Within ML-hybrid DFT (HSE06), orthorhombic CuSr2F6 (space group Pba2) is found to have an estimated band-gap energy of 4.91 eV. Within ML-DFT (r2SCAN), a (001)-oriented surface of monoclinic Ga2CuAgF4 (space group C2) is found to have a specific surface energy of 0.23 J m⁻². In0.75Ga0.25As0.6875P0.3125/InP on InP(001) was studied in ML-HSE06 + SOC (remark: this method failed a lab check), where its conduction band discontinuity ΔEc (positive if higher in InP) equals 0.28 eV. Within ML-r2SCAN with HSE06 band edges, Ni on Ge's site in Ge2SiO6 (space group C2/c) (remark: further charges may be stable) is found to have an acceptor ionization energy (0/−1) of 2.63 eV. Within ML-r2SCAN+rVV10 with HSE06 band edges, a Bi_In center in monoclinic InBi3Ge2Se8 (space group C2/m) (at the defect's most favorable μ limit) (remark: further charges may be stable) is found to have a ΔHf (EF = E_VBM + Eg/2) of 0.01 eV. amorphous Si82La18 oxynitride with 30% N was studied in an ML model of a learned potential, where its volumetric mass density equals 3.37 g/cm³. tetragonal Al2Mg3As3P (space group I4/mmm) was studied in ML-hybrid DFT (HSE06), where its estimated band-gap energy equals 1.07 eV. orthorhombic AgCaEr (space group Cmcm) was studied in ML-DFT (r2SCAN), where its intraband plasma frequency equals 3.61 eV. Sb50Ti38Ga12 glass was studied in ML-r2SCAN with HSE06's shift (remark: a learned potential made the glass; this method failed a lab check), where its estimated Tauc band gap equals 1.66 eV. Within ML-DFT (r2SCAN), Ca4YNi3S8 (space group Cm) is found to have a shear modulus of elasticity of 36.2 GPa. BaZr15In3Fe6Rh (space group F-43m) was studied in ML-DFT (r2SCAN), where its estimated band-gap energy equals 0.00 eV. Within ML-DD-r2SCANH with spin-orbit coupling, SrCu3Hg2P3AtCl2 (space group C2/m) is found to have an estimated band-gap energy of 0.95 eV. Within ML-hybrid DFT (HSE06), an Ag_i center in monoclinic Ag2SrF4 (space group C2/m) (remark: further charges may be stable) is found to have a (+1/0) defect level above the top of the valence band of 3.11 eV. tetragonal WZrO5 (space group P4/nmm) was studied in ML-r2SCAN+rVV10, where its hole effective mass equals 2.25 mₑ. triclinic Pb2SnC6As3H24I7Br2 (space group P1) was studied in ML-optB86b-vdW, where its ΔHf equals -0.27 eV per atom. Within ML-HSE06 + SOC, Al0.75Ga0.25P/GaAs0.3125P0.6875 on GaAs(001) (remark: this method failed a lab check) is found to have a valence band discontinuity ΔEv (positive if higher in Al0.75Ga0.25P) of -0.57 eV.